Machine-learning estimates, not calculations

surrogate HSE predicts that a defect pair of a palladium substitutional on silicon and a phosphorus substitutional on silicon in 4H-SiC has a pair binding energy for P$_{\mathrm{Si}}^{•}$ + Pd$_{\mathrm{Si}}$′ -> (P$_{\mathrm{Si}}$–Pd$_{\mathrm{Si}}$)$^{×}$ (positive = bound) of 0.52 eV.
ML-HSE gives a defect pair of an interstitial vanadium atom and an interstitial iron atom in Si-I a pair binding energy for Fe$_{\mathrm{i}}^{•}$ + vanadium$_{\mathrm{i}}^{•}$ -> (Fe$_{\mathrm{i}}$–vanadium$_{\mathrm{i}}$)$^{••}$ (positive = bound) of 0.24 eV.